Estimates, from a fitted model

For each compound: ML-estimated band gap [eV]; ML-estimated ΔH_f [eV/atom]; ML-estimated thermal conductivity k [W/m·K]; ML-estimated Debye θ [kelvins]
Y6Cd3SnTe12Se2, 1.07, -1.22, 0.81, 191
BaYSi₄P₇ (P6₃mc), 1.66, -0.66, 2.61, 412
SiP₂Se₃, 2.01, -0.30, 2.91, 182
La3Se2HO11, 4.86, -2.42, 2.11, 362
KLa₀.₇₅Sc₀.₂₅GeS₄, 3.06, -1.48, 1.08, 234
Ba₂Sr₂As₁.₉₇Sb₀.₀₃O, 1.19, -1.78, 0.89, 227
cerium indium lead sulfide (Ce₃InPbS₇), 1.84, -1.78, 0.75, 249
Ba₂Mn₀.₉₆La₀.₀₄Ag₁.₈₆Se₂O₂, 1.23, -1.74, 1.16, 212
Bi₄BrF₃O₄ (P4/nmm), 3.19, -1.73, 0.95, 210
palladium copper fluoride (Pd₀.₉Cu₀.₁F₂), 2.95, -1.61, 4.27, 263
potassium dysprosium selenide (KDySe₂) (R-3m), 3.10, -1.99, 2.78, 236
Na₃Y₃GeS₈, 3.02, -1.78, 1.32, 288
K2NaICl2, 6.41, -2.00, 1.25, 197
potassium terbium selenide (KTbSe₂), 3.02, -2.00, 2.67, 236
SeS₂Cl₂O₂, 2.82, -0.60, 1.38, 172
rubidium zinc telluride (Rb₂ZnTe₂), 3.08, -1.01, 0.89, 142
Sb₃S₃.₉₅Se₀.₀₅, 1.60, -0.29, 1.01, 206
cesium aluminum silver selenide (CsAl₂AgSe₄), 2.62, -1.08, 0.60, 170
InS3Ta, 0.76, -0.90, 1.27, 201
Sr0.99Ca0.01TiO3 (P4mm), 3.25, -3.47, 7.9, 507
silver aluminum indium oxide (AgAl₄InO₈), 4.27, -2.82, 4.50, 544
silver indium tin oxide (AgIn₀.₉₇Sn₀.₀₃O₂), 2.85, -1.25, 5.3, 293
barium terbium titanium oxide (BaTb₂Ti₃O₁₀) (C222), 3.26, -3.54, 1.51, 471
Ga₀.₉₅Hg₀.₁Sb₀.₉Te₀.₀₅, 0.62, -0.20, 4.24, 243